Estimated by a model fitted to DFT

{"formula": "film of CsCl-type NdZn(111) on hexagonal La(0001)", "xc": "estimated r2SCAN+rVV10", "work of separation (WoS) [J/m^2]": 2.07}